crystal	symmetry	case	functional	remark	result
Ca3V/a-SiO2 interface	-	-	ML-DFT (r2SCAN)	a learned potential made the glass	W_sep (unrelaxed) 3.11 J m⁻²
Gd-Zr-Ga compound GdZrGa3	#63	-	ML-DFT (r2SCAN)	-	plasma frequency 3.18 eV
BaCdGeS4	#43	S-site vacancy (VS)	ML-r2SCAN+rVV10 with HSE06 band edges	further charges may be stable	trap level Et − Ev (+1/0) 1.13 eV
Si0.8125Ge0.0625Sn0.125/Si0.84375Ge0.0625Sn0.09375 interface, strained to Si (001)	-	-	ML-HSE06 + SOC	this method failed a lab check	conduction band step from the first layer to the second layer 0.00 eV
YTa2B6	P6/mmm	-	ML-hybrid DFT (HSE06)	-	predicted band gap 0.00 eV
ruthenium diboride (110) covered by titanium aluminide (101)	-	-	ML-r2SCAN+rVV10	this method failed a lab check	separation work 4.23 J m⁻²
rhodium iridium germanide (RhIr5Ge2)	#123	(112) facet	ML-RPBE	-	RPBE ΔE_ads(*H) -0.49 eV
Hf2TeGa3(10-14) surface	#166	-	ML-DFT (r2SCAN)	-	E_vac − EF 4.05 eV